These calculated values have been blurred a little, so none is exact.

According to approximate HSE06 + SOC, the conduction band lineup (GaSb measured from In0.0625Al0.6875Ga0.25Sb) for In0.0625Al0.6875Ga0.25Sb/GaSb on InAs(110) equals about -0.26 eV.
The conduction band lineup (GaAs measured from Al0.75Ga0.25As0.875P0.125) that approximate HSE06 + SOC assigns to Al0.75Ga0.25As0.875P0.125/GaAs on GaAs(110) is about -0.04 eV.
According to approximate HSE06 + SOC, the conduction band lineup (In0.9375Al0.0625P measured from In0.4375Al0.5625As) for the InxAl1−xAs (x = 0.4375)/InxAl1−xP (x = 0.9375) heterojunction (substrate: InP(001)) equals about -0.25 eV.
[approximate HSE06 + SOC] The conduction band lineup (In0.0625Al0.0625Ga0.875Sb measured from GaSb) for the GaSb/In0.0625Al0.0625Ga0.875Sb heterojunction (substrate: GaSb(110)) is about -0.30 eV.
The value we adopt for the approximate HSE06 + SOC conduction band lineup (In0.5Ga0.5As0.875Sb0.125 measured from In0.625Ga0.375As0.25P0.75) of In0.625Ga0.375As0.25P0.75/In0.5Ga0.5As0.875Sb0.125 on InP(001) is about -0.76 eV.
With the approximate HSE06 + SOC functional, the conduction band lineup (Al0.0625Ga0.9375As measured from AlAs0.75P0.25) for the AlAs1−xPx (x = 0.25)/AlxGa1−xAs (x = 0.0625) heterojunction (substrate: GaAs(001)) works out to 0.07 eV.
